# Output of a DFT surrogate for materials that may not exist

formula, system, method, remark, trap level Et − Ev (0/−) [eV]
tilasite (CaMg(AsO4)F), As-site Si (Si_As), ML-r2SCAN with HSE06 band edges, further charges may be stable, 1.8